Estimates, from a fitted model

For each compound: ML-estimated Debye temperature [kelvins]; ML-estimated formation enthalpy per atom [eV/atom]; ML-estimated bulk modulus [GPa]; ML-estimated melting temperature T_m [kelvins]; ML-estimated volume per atom V₀ [Å³]
cerium titanium gallium silicide Ce2TiGa6Si12: 390 -0.30 92 1197 17.80
As6Ca5Mg2Zn2: 330 -1.06 52 1600 23.5
barium beryllium phosphide Ba3Be2P4: 300 -1.02 47.5 1607 24.4
Sr-Sn-Ga compound SrSn3.2Ga0.8: 180 -0.38 43.4 754 28.2
holmium scandium copper silicide HoSc9Cu13Si13: 480 -0.62 118 1715 15.31
lutetium manganese scandium silicide Lu0.84MnSc0.16Si: 350 -0.63 112 1730 17.36
Sr2ScPtO6: 430 -2.62 164 2226 12.69
rubidium palladium sulfide Rb2Pd3S4 (Fddd): 170 -0.79 24.9 1100 24.5